Machine-learning estimates, not calculations

A defect pair of the vanadium interstitial and the beryllium interstitial in bixbyite diindium trioxide was studied in ML-estimated DFT-HSE06 (remark: shallow levels aren't counted), where its transition level ε(2+/1+) measured from the VBM equals 2.37 eV.
Within ML-estimated HSE06, the 1NN complex of Se at a site normally held by O with Lu substituting for Hf in polar orthorhombic HfO2 (remark: shallow levels aren't counted) is found to have a +1/-1 level relative to the VBM of 2.02 eV.
Substitutional W on the Ga site adjacent to Cd on the Ga sublattice in zinc-blende GaP (F-43m) was studied in estimated HSE06 (remark: shallow levels aren't counted), where its thermodynamic +1/0 level above the valence band equals 0.88 eV.
Sr on In's site next to interstitial O in crystalline InGaZnO4, with Ga and Zn ordered in rows was studied in estimated HSE06 (remark: shallow levels aren't counted), where its +1/0 level, VBM-referenced equals 0.42 eV.
Within ML-HSE06, a nearest-neighbor pair of a N_i interstitial and a Sn atom occupying a Ga site in wurtzite GaN (remark: shallow levels aren't counted) is found to have a (+1/0) level measured from the valence band maximum of 1.79 eV.
Substitutional Si on the Ga site and the Te_As substitutional defect on neighbouring sites in ZB GaAs was studied in ML-HSE06 (remark: shallow levels aren't counted), where its ε(+2/0) referenced to the valence band edge equals 1.22 eV.
A nearest-neighbor pair of interstitial H and Mn substituting for La in hexagonal La2O3 was studied in surrogate HSE06 (remark: shallow levels aren't counted), where its thermodynamic 0/-2 level above the valence band equals 3.53 eV.
A K_Zr substitution paired with substitutional S on the O sublattice in m-ZrO2 was studied in surrogate HSE06 (remark: shallow levels aren't counted), where its thermodynamic +1/-1 level above the valence band equals 2.33 eV.